orthorhombic GaAl4N5 (#44); ML-r2SCAN with spin–orbit coupling; SOC-corrected r2SCAN band gap: 4.1 eV
monoclinic Rb2ZnGe8B2Se21 (#6); ML-r2SCAN with spin–orbit coupling; SOC-corrected r2SCAN band gap: 1.8 eV